Estimates, from a fitted model

# ML-estimated temperature of fusion [K]; ML-estimated enthalpy of formation [eV/at.]; ML-estimated highest optical phonon frequency [cm⁻¹]; ML-estimated characteristic Debye temperature [K]
Nd2RuO5: 2103 -2.83 679 400
Zr3Sn5S13: 1235 -1.07 349 240
potassium tetrasulfide: 628 -0.80 516 210
K3Ho2Cl9: 959 -2.49 282 190
nickel(III) oxide: 1438 -1.02 639 530
FeGa$_{5}$: 760 -0.15 310 340
BrCl3: 201 -0.15 463 140
RbCsSe: 937 -1.32 107 120
H6O: 77.9 -0.25 3461 220